Output of a DFT surrogate for possibly hypothetical materials

Calculations on a neutral As vacancy defect in BaAs3S3 in P6_3/m (As-rich) with ML-r2SCAN meta-GGA yield an E_form of 0.5 eV. Calculations on MnNaHTe in P-6m2 with ML-r2SCAN meta-GGA yield a high-frequency dielectric constant ε_∞ (r2SCAN) of 6.0. With ML-r2SCAN meta-GGA, we obtain for TaB on top of 6H-SiC(0001) an interfacial energy of 3.0 J/m2. Calculations on KAuMo2O8 in P-1 with ML-HSE06 hybrid DFT yield an electronic contribution to the dielectric constant of 3.6. Calculations on interstitial Ge (Ge_i) diffusion in Hf2Sr3Ge4 in C2/m (path: the easiest) with ML-r²SCAN on a learned potential's paths yield a diffusion energy barrier of 0.6 eV. With ML-r2SCAN meta-GGA, we obtain for the (0001) facet of Zr3Ir in P6_3/mmc a surface formation energy of 1.7 J/m2. With ML-r2SCAN meta-GGA, we obtain for La2Si2O7 in P2_1/c (remark: without LO-TO splitting) an ω_max(Γ) of 1074 cm⁻¹. With ML-r²SCAN+rVV10, we obtain for PbBaS3 in Pnma (remark: without LO-TO splitting) an ω_max(Γ) of 334 cm⁻¹.